Surrogate-model predictions

compound, space group, system, functional, remark, result
monoclinic HfO2, -, nearest-neighbour configuration of the V_O defect and one Ni atom in place of a host Hf atom, estimated HSE06, shallow levels aren't counted, 0/-1 charge-state transition energy above the VBM 4.2 eV
HfZrO4, Pc, "nearest-neighbour pair of a single Mg atom replacing Zr and the N-on-O substitution, an ordered alloy", ML-estimated HSE06, shallow levels aren't counted, ε(0/-1) referenced to the valence band edge 2.45 eV
beta-silicon nitride, -, iron interstitial paired with a vanadium interstitial, ML-HSE06 hybrid DFT, shallow levels aren't counted, triple donor level (3+/2+) above Ev 1.4 eV
wurtzite AlN, -, one Fe atom in place of a host Al atom adjacent to Mo substituting for Al, estimated HSE06, shallow levels aren't counted, energy of the 0/-1 transition above the valence band top 3.76 eV
monoclinic ZrO2, P21/c, nearest-neighbour configuration of Si at a site normally held by Zr and one Ni atom in an interstitial position, surrogate HSE06, shallow levels aren't counted, +3/+2 charge-state transition energy above the VBM 1.07 eV
wurtzite GaN, P63mc, Si_Ga substitution paired with a beryllium interstitial, estimated HSE06, shallow levels aren't counted, +3/+1 ionization level above the VBM 2.81 eV
fluorite CaF2, -, Na_Ca substitutional defect immediately neighbouring Ta occupying one Ca site, estimated HSE06, shallow levels aren't counted, transition level above valence band (+2/+1) 4.63 eV
α-Al2O3, -, nearest-neighbor pair of a phosphorus atom occupying an oxygen site and magnesium in place of one aluminum atom, estimated HSE06, shallow levels aren't counted, thermodynamic +2/+1 level above the valence band 2.45 eV